Q: What does ML-DFT (r2SCAN) give for TaHf₂Te₂ (space group I4/mmm)?
A: The room-temperature resistivity is 37.1 μΩ-cm.

Task: estimate the ML-r2SCAN+rVV10 result for the (0001) surface of Bi₁₃GdS₂₁ (space group R3).
Answer: surface formation energy 0.35 J m-2

Task: estimate the ML-hybrid DFT (HSE06) result for Hf₃Ca₂GeAs₂P (space group P4/mmm).
Answer: estimated band gap 0.00 eV

Task: estimate the ML-DD-RSH-CAM with spin-orbit coupling result for BaB₂TeO₆ (space group C2).
Answer: estimated band gap 6.47 eV

Task: estimate the ML-r2SCAN, from the Fermi surface result for TaSn₂Tl₂O₅ (space group P4mm).
Answer: mean free-carrier plasma frequency ω_pl 3.14 eV

Q: What does ML-r2SCAN+rVV10 give for amorphous Ge–As–Sb–S (17 at.% Ge, 8 at.% As, 5 at.% Sb and 70 at.% S) (remark: a learned potential made the glass)?
A: The energy of formation is -0.17 eV per atom.

Q: What does ML-r2SCAN+rVV10 give for amorphous Cu–Co–Si–C (11 at.% Cu, 6 at.% Co, 57 at.% Si and 26 at.% C, ρ = 2.432 g/cm³) (remark: a learned potential made the glass)?
A: The energy of formation is 0.22 eV per atom.

Q: What does ML-DFT (r2SCAN) give for the Ni host with Re solute at T = 800 K?
A: The segregation free energy at grain boundaries (ΔF_seg) is -0.16 eV.

Q: What does ML-PBEsol+U give for Nd2CuO4 (space group Cmce) (remark: without LO-TO splitting)?
A: The ω_max(Γ) is 613 1/cm.

Task: estimate the ML-DFT (r2SCAN) result for TiAlGdLa (space group F-43m).
Answer: plasma frequency ω_p 2.65 eV

Task: estimate the ML-DFT (r2SCAN) result for the (21-30) surface of Zn₂WTi₅ (space group P-62m).
Answer: WF 3.87 eV

Task: estimate the ML-r2SCAN+rVV10 result for Ag(001) on top of GeO₂(0001) (quartz type) (remark: this method failed a lab check).
Answer: ideal work of separation 0.45 J m-2

Task: estimate the ML-r2SCAN+rVV10 result for TiAl(101) on top of rutile-structured IrO₂(110) (remark: this method failed a lab check).
Answer: ideal work of separation 4.93 J m-2

Q: What does ML-r2SCAN+rVV10 give for InYAs₂ (space group P3m1)?
A: The r2SCAN-BTE orientationally averaged lattice thermal conductivity at 300 K in the isotopically pure limit is 5.3 W m-1 K-1.

Q: What does ML-DFT (r2SCAN) give for Ga₃Co₂La (space group P6/mmm)?
A: The plasma frequency ω_p is 2.23 eV.

Task: estimate the ML-DFT (r2SCAN) result for SrSi₂C₈ (space group C2/c) (temperature: 300).
Answer: r2SCAN-BTE orientationally averaged lattice thermal conductivity at 300 K in the isotopically pure limit 26.4 W m-1 K-1